compound; symmetry; functional; Fermi-level density of states [per eV per atom]
Ga2InRuTi4; C2/m, #12; ML-DFT-r2SCAN; 0.62
SnNbCu4; C2/m, #12; ML-DFT-r2SCAN; 0.41
MoV14Ta; Cmmm, #65; ML-DFT-r2SCAN; 1.3
MgCr2Ru2Sr; I4/mmm, #139; ML-DFT-r2SCAN; 0.54
Mn9ZnFe4Pt11; P21/c; ML-DFT-r2SCAN; 0.34
Pt6Cu8Al3Zr3Y4; Cmm2, #35; ML-DFT-r2SCAN; 0.57
Nb8Hf9Si3C12; P6_3/mmc, #194; ML-DFT-r2SCAN; 0.29
Pt3Co5GaF3; Immm, #71; ML-DFT-r2SCAN; 0.40
Hf6GeSb2; P-62m, #189; ML-DFT-r2SCAN; 0.29
La2Sc3Si; I-4m2; ML-DFT-r2SCAN; 0.9
Zn2Cr6SbPAu6; R-3m; ML-DFT-r2SCAN; 0.28
Zr4Ti2Ge3C3; C2/c, #15; ML-DFT-r2SCAN; 0.37
BaGeIr; P213; ML-DFT-r2SCAN; 0.8
Y2Zn16In; R3m; ML-DFT-r2SCAN; 0.19
AuCu2La3; P-3m1, #164; ML-DFT-r2SCAN; 0.7
Gd2RbH2S2; P6_3/mmc, #194; ML-DFT-r2SCAN; 0.29